ML estimates for known or invented materials (not simulated directly):

crystal  method  remark  conduction-band offset (NaTaO3 minus La0.5Y0.5ScO3) [eV]
interface of La0.5Y0.5ScO3 with sodium tantalate grown on SrTiO3(001)  an ML model of a dielectric-dependent hybrid with spin–orbit coupling  this method failed a lab check  -2.33